Rough figures, taken from calculations and perturbed at random.

Density functional theory with approximate HSE06 hybrid DFT puts the E_seg (relative to bulk Si0.5Ge0.5) for O in an interfacial interstitial site of the Si0.5Ge0.5/Si(110) heterostructure (1.19×10¹⁴ cm⁻²) (remark: the alloy is an ordered stand-in) at about 0.02 eV.
Our approximate r2SCAN meta-GGA estimate of the E_seg (relative to bulk In0.5Ga0.5P) for an interfacial Sn impurity occupying the Al, Ga or In site in the In0.5Al0.5P-on-In0.5Ga0.5P(001) heterostructure (0.78×10¹⁴ cm⁻²) is 0.09 eV.
Approximate HSE06 hybrid DFT E_seg (from bulk Si) for Si0.5Ge0.5 on (111) Si with Mg substitution for either Ge or Si at the interface (1.95×10¹⁴ cm⁻²) (remark: the alloy is an ordered stand-in): about -0.50 eV.
In the approximate HSE06 hybrid DFT description of the Na interstitial at the interface between the Si layer and the underlying Si0.75Ge0.25(001) (1.66×10¹⁴ cm⁻²) (remark: the alloy is an ordered stand-in), the E_seg (from bulk Si) is -0.1 eV.
Using approximate r2SCAN meta-GGA, we find that the E_seg (relative to bulk GaAs) for F in an interfacial interstitial site of the GaAs/Ge(110) heterostructure (1.46×10¹⁴ cm⁻²) is -0.06 eV.
Next is Ge replacing Al or Ga at the interface of Al0.25Ga0.75As grown on GaAs(001) (1.56×10¹⁴ cm⁻²), where approximate HSE06 hybrid DFT puts the E_seg (relative to bulk Al0.25Ga0.75As) at -0.04 eV.
Approximate r2SCAN meta-GGA predicts the E_seg (relative to bulk Si0.75Ge0.25) for Si0.75Ge0.25 on (110) Si with Se substitution for either Ge or Si at the interface (0.6×10¹⁴ cm⁻²) (remark: the alloy is an ordered stand-in) to be 0.0 eV.
This section concerns B in place of Al or Ga at the interface of Al0.25Ga0.75As on GaAs(001) (1.56×10¹⁴ per cm²), whose E_seg (relative to bulk Al0.25Ga0.75As) in approximate HSE06 hybrid DFT is about -0.02 eV.
